ML-RPBE predicts that the (100) surface of RuBi3 [P21/c] has an E_ads(S) from RPBE of 0.0 eV.
ML-r²SCAN+rVV10 gives Cs₇Cl₉ [Pa-3, cubic] an electron band mass of 2.1 m₀.
ML-r²SCAN+rVV10 predicts that cubic Ag(100) on cubic LiI(100) (remark: this method failed a lab check) has a work of separation per unit area of 0.4 J m-2.
ML-r²SCAN+rVV10 gives cubic Na₂S(110) on tetragonal BaTiO₃(100) (remark: this method failed a lab check) a work of separation per unit area of 0.9 J m-2.